Estimated by a model fitted to DFT

{"compound": "ThSe(100) [Fm-3m]/MgAu(100) [Pm-3m] junction", "method": "estimated r2SCAN+rVV10", "separation work [J m-2]": 1.64}
{"compound": "ScPt(110) [Pm-3m]/Pt(111) [Fm-3m] junction", "method": "estimated r2SCAN+rVV10", "separation work [J m-2]": 4.19}
{"compound": "Fd-3m ScNi2(110) on Fm-3m Co(100)", "method": "estimated r2SCAN+rVV10", "separation work [J m-2]": 4.05}
{"compound": "HfRu(100) [Pm-3m]/ScGe(111) [Cmcm] junction", "method": "estimated r2SCAN+rVV10", "separation work [J m-2]": 3.72}
{"compound": "Co2B(101) [I4/mcm]/LiO(10-10) [P6_3/mmc] junction", "method": "estimated r2SCAN+rVV10", "remark": "this method failed a lab check: work of separation", "separation work [J m-2]": 1}
{"compound": "Co2Si(001) [Pnma]/WP2(010) [Cmc2_1] junction", "method": "estimated r2SCAN+rVV10", "separation work [J m-2]": 3.27}
{"compound": "R-3m PtCoO2(0001) on R-3m Sr3P2O8(01-12)", "method": "estimated r2SCAN+rVV10", "remark": "this method failed a lab check: work of separation", "separation work [J m-2]": 1.6}
{"compound": "RbCaF3(100) [Pm-3m]/NaTmS2(10-14) [R-3m] junction", "method": "estimated r2SCAN+rVV10", "separation work [J m-2]": 0.72}